GaSb/In0.3125Al0.6875P on GaSb(001)
functional: ML-HSE06+SOC
remark: this method failed a lab check
barrier height for holes going from the first layer to the second layer: 0.93 eV

GaSb/MgS, coherently strained to (001)-oriented GaP
functional: ML-HSE06+SOC
remark: this method failed a lab check
barrier height for holes going from the first layer to the second layer: 2.54 eV

InₓAl₁₋ₓN (x = 0.1875)/InₓAl₁₋ₓN (x = 0.125), coherently strained to (0001)-oriented GaN
functional: ML-HSE06+SOC
remark: this method failed a lab check
barrier height for holes going from the first layer to the second layer: 0.11 eV

In₀.₁₈₇₅Al₀.₀₆₂₅Ga₀.₇₅As/AlAs₁₋ₓSbₓ (x = 0.375), coherently strained to (001)-oriented InP
functional: ML-HSE06+SOC
remark: this method failed a lab check
barrier height for holes going from the first layer to the second layer: 0.17 eV

AlₓGa₁₋ₓAs (x = 0.6875)/GaAs₁₋ₓSbₓ (x = 0.9375), coherently strained to (001)-oriented In₀.₃₁₂₅Ga₀.₆₈₇₅As₀.₉₃₇₅P₀.₀₆₂₅
functional: ML-HSE06+SOC
remark: this method failed a lab check
barrier height for holes going from the first layer to the second layer: -1.27 eV

AlAs₁₋ₓSbₓ (x = 0.4375)/GaAs, coherently strained to (001)-oriented In₀.₃₁₂₅Ga₀.₆₈₇₅As
functional: ML-HSE06+SOC
remark: this method failed a lab check
barrier height for holes going from the first layer to the second layer: -0.08 eV

In₀.₀₆₂₅Al₀.₁₂₅Ga₀.₈₁₂₅As₀.₇₅P₀.₂₅/InₓAl₁₋ₓAs (x = 0.75), coherently strained to (001)-oriented GaAs
functional: ML-HSE06+SOC
remark: this method failed a lab check
barrier height for holes going from the first layer to the second layer: -0.27 eV

Ge₁₋ₓSnₓ (x = 0.09375)/Si, coherently strained to (110)-oriented Ge
functional: ML-HSE06+SOC
remark: this method failed a lab check
barrier height for holes going from the first layer to the second layer: 0.79 eV